* orthorhombic Ba5 Pd4 S11 [Pmn2₁, No. 31]: ML-HSE06 ε_inf 6.6
* orthorhombic As1 O3 Rb1 [P2₁2₁2₁, No. 19]: ML-TASK predicted Eg 5.4 eV
* CaZrO₃/K₀.₅Ag₀.₅SbO₃ heterojunction on a (001) NdScO₃ substrate: an ML model of a dielectric-dependent hybrid + SOC (remark: this method failed a lab check) valence band discontinuity ΔEv (positive if higher in CaZrO₃) -0.9 eV
* In₀.₂₅Ga₀.₇₅As₀.₁₂₅Sb₀.₈₇₅/Al₀.₆₈₇₅Ga₀.₃₁₂₅Sb heterojunction on a (110) InAs substrate: ML-HSE06 + SOC (remark: this method failed a lab check) conduction band discontinuity ΔEc (positive if higher in Al₀.₆₈₇₅Ga₀.₃₁₂₅Sb) 0.6 eV
* melt-quenched amorphous (HfO₂)₀.₄₇₃(Nb₂O₅)₀.₂₁₂(TiO₂)₀.₃₁₅: ML-r²SCAN (remark: a learned potential made the glass) total dielectric constant (electronic + ionic) 22
* PdBi₂ contact to 1L ZrNCl: ML-r2SCAN+rVV10 unrelaxed W_sep 0.3 J m⁻²
* In₀.₃₇₅Al₀.₆₂₅Sb/In₀.₃₁₂₅Ga₀.₆₈₇₅As₀.₂₅Sb₀.₇₅ heterojunction on a (001) GaSb substrate: ML-HSE06 + SOC (remark: this method failed a lab check) conduction band discontinuity ΔEc (positive if higher in In₀.₃₁₂₅Ga₀.₆₈₇₅As₀.₂₅Sb₀.₇₅) -0.8 eV
* hexagonal B6 Hf1 Nb1 Sc1 [P6mm, No. 183]: ML-r²SCAN G-modulus 241 GPa
* Pd on GaSb(110): ML-r²SCAN specific interface energy γi -2.2 J m⁻²
* monoclinic C₁₄H₁₄O₂S₂ [C2/c, No. 15]: ML-r2SCAN+U (remark: without LO-TO splitting) highest Γ-point phonon frequency 3168 cm⁻¹
* V₅Si₃ on BeTe (110): ML-r2SCAN with HSE06 band edges (remark: this method failed a lab check) barrier height ΦBn 1.6 eV
* melt-quenched amorphous Al₀.₆₅Mg₀.₃₅O₁.₁₅N₀.₁₁: an ML model of a learned potential mass density ρm 2.9 g/cc
* melt-quenched amorphous (In₂O₃)₀.₅₂₇(WO₃)₀.₃₂₁(HfO₂)₀.₁₅₃: ML-r2SCAN with HSE06's shift (remark: a learned potential made the glass; this method failed a lab check) predicted E_Tauc 3.5 eV
* melt-quenched amorphous (Ta₂O₅)₀.₃₅₇(SiO₂)₀.₄₁₃(La₂O₃)₀.₁₁₉(Al₂O₃)₀.₁₁₁: an ML model of a learned potential mass density ρm 5.4 g/cc
* cubic Cr1 F1 K3 O4 [P-43m, No. 215]: ML-r²SCAN predicted Eg 3.2 eV
* LaRu₂ on Ge (110): ML-r2SCAN with HSE06 band edges (remark: this method failed a lab check) barrier height ΦBn 0.6 eV
* triclinic ordered Cs₀.₂₅Na₀.₇₅Sr₄YAs₄ [P1, No. 1]: ML-r²SCAN ε_inf 7.4
* triclinic Cu1 Fe2 O16 S4 [P-1, No. 2]: ML-r²SCAN predicted Eg 1.1 eV
* monoclinic As4 Cs1 K6 Ni2 Y3 [P2/c, No. 13]: ML-r2SCAN+rVV10 ΔEf -0.7 eV/atom
* amorphous La2Zr2O7 on GaN: ML-r2SCAN with hybrid band edges (remark: a learned potential made the glass; this method failed a lab check) conduction band offset (CBO, barrier for electrons) 1.7 eV
* TiC on GaP (001): ML-r²SCAN specific interface energy γi 0.4 J m⁻²
* tetragonal Ge1 S2 [P4₂/nmc, No. 137], Al(Ge) defect: ML-r2SCAN+rVV10 with HSE06 band edges (remark: further charges may be stable) acceptor level (-/0) above Ev 0.7 eV
* tetragonal As1 Cd2 I1 [I-42d, No. 122]: ML-r2SCAN+rVV10 isotopically pure average lattice thermal conductivity at 300 K (r2SCAN, BTE) 0.6 W/(m·K)
* cubic O6 Sc3 Tl1 [Ia-3, No. 206]: ML-HSE06 ΔEf -2.9 eV/atom